compound	space group	functional	compression modulus [GPa]
SrMgPd	P4/nmm, #129	ML-DFT-r2SCAN	41
AgScZrS4	Imma, #74	ML-DFT-r2SCAN	76